Machine-learning estimates for known or invented materials.

With ML-r²SCAN+U, we obtain for Cu2GeSiO6 (Pmma) (at 300 K) an isotope-pure lattice thermal conductivity (LTC) of 7.4 W m⁻¹ K⁻¹.
Calculations on a MoO2 (10-1) [P21/c]/AlSb (100) [F-43m] Schottky contact with ML-r²SCAN+rVV10 with HSE06 band edges (remark: this method failed a lab check) yield a ΦBn of 1.31 eV.
With ML-PBEsol, we obtain for the (110) surface of Y2NiN2 (I4/mmm) an electron work function of 2.91 eV.
With ML-r²SCAN+rVV10, we obtain for Cd(0001) on Ta-ended TaN(0001) (tungsten carbide structure) (remark: this method failed a lab check) an ideal work of separation (W_sep) of 3.04 J/m2.